Predictions of a model fitted to DFT for known or invented materials (not first-principles results)

When Ni$_{3}$PtPd$_{4}$ (P4/mmm, #123) is calculated with ML-r²SCAN, the phonon-limited resistivity at 300 K is 6 μΩ cm.
We ran an ML model of a learned potential on amorphous As32Ge21Te32Se15 and found that its density is 4.9 g/cm³.
We ran ML-HSEsol on Li$_{2}$S (Cmcm, #63) and found that its formation energy is -1.4 eV per atom.
When amorphous Ge-Sb-Se (29 at.% Sb and 17 at.% Se, balance Ge) is calculated with ML-r2SCAN with HSE06's shift (remark: a learned potential made the glass; this method failed a lab check), the predicted Tauc gap is 0.3 eV.
When a (100)-oriented surface of NaGa$_{2}$O$_{4}$ (Fd-3m, #227) is calculated with ML-RPBE, the adsorption energy of O by RPBE is 2.7 eV.
We ran ML-r²SCAN on amorphous Se-Sc-Te (32 at.% Sc and 26 at.% Te, balance Se) (remark: a learned potential made the glass) and found that its static dielectric constant is 22.
When Mn$_{3}$Fe$_{5}$Co$_{2}$F$_{30}$ (Cmcm, #63) is calculated with ML-r2SCAN+U, the formation energy is -2.6 eV per atom.
When SmMn$_{2}$O$_{5}$ (Pbam, #55) is calculated with ML-r2SCAN+U, the hole mass is 7 m_e.
When HgFeVMo$_{3}$O$_{14}$ (P2$_{1}$, #4) is calculated with ML-r2SCAN+U, with HSE06's ε∞, the static dielectric constant is 11.
We ran ML-r2SCAN+rVV10 on AuGe$_{4}$P$_{3}$ (P-43m, #215) and found that its predicted band gap is 0.0 eV.
When Nb$_{2}$VTe$_{4}$PO$_{4}$ (P2$_{1}$, #4) is calculated with ML-r2SCAN+rVV10, the mean lattice thermal conductivity with one isotope of each element at 300 K by the Boltzmann equation in r2SCAN is 6 W/(m K).
When the (10-1) surface of Al2Ge5O13 (P-1) is calculated with ML-r2SCAN+rVV10, the surface energy is 1.6 J/m².
When interstitial O in AgSb3O8 (Ibam) is calculated with ML-HSE06 (remark: further charges may be stable), the transition level above valence band (+1/0) is 0.7 eV.
We ran ML-r2SCAN+rVV10 on a (211)-oriented surface of Sr$_{3}$Mg$_{2}$CrH$_{10}$ (I-42d, #122) and found that its ionization energy is 3.4 eV.
When Ca4CuN2Si (Amm2, orthorhombic) is calculated with ML-HSE06, the predicted band gap is 0.0 eV.
When La$_{3}$Sc$_{3}$In$_{12}$Cu$_{4}$Au$_{2}$ (Immm, #71) is calculated with ML-r²SCAN, the shear modulus is 44 GPa.
When cubic CaO(100)/orthorhombic V$_{2}$MoO$_{8}$(010) is calculated with ML-r2SCAN+rVV10 (remark: this method failed a lab check), the work of separation is 1.0 J/m².
We ran an ML model of the study of a defect (r2SCAN, against HSE06's band edges) on S-site N in Ag$_{2}$ZnIn$_{2}$S$_{5}$ (Cm, #8) (remark: further charges may be stable) and found that its defect's formation energy in mid-gap, under the growth that favours it is 2.9 eV.
We ran ML-HSE06+D3 on BaCuSbTe$_{3}$ (P2$_{1}$/m, #11) and found that its formation energy is -0.8 eV per atom.
We ran ML-r²SCAN on Cu and Sb on each other's sites in DyCuSb$_{2}$ (P4/nmm, #129) (charge: 0) and found that its energy to exchange two nearby atoms is 2.8 eV.
When a Pt(001)/La$_{2}$SiO$_{5}$(100) stack is calculated with ML-r2SCAN+rVV10 with HSE06 band edges, the electron barrier is 3.5 eV.
When La3Sc9Fe2Au4 (P21/c) is calculated with ML-r²SCAN, the predicted band gap is 0.0 eV.
When hexagonal BeO(10-10) covered by hexagonal ZrB$_{2}$(11-20) is calculated with ML-r2SCAN+rVV10 with HSE06 band edges (remark: this method failed a lab check), the electron barrier is 4.8 eV.
When the GaAs/Al$_{0.125}$Ga$_{0.875}$As$_{0.8125}$Sb$_{0.1875}$ heterojunction on a (110) GaAs substrate is calculated with ML-HSE06+SOC (remark: this method failed a lab check), the hole barrier from the first layer into the second is -0.3 eV.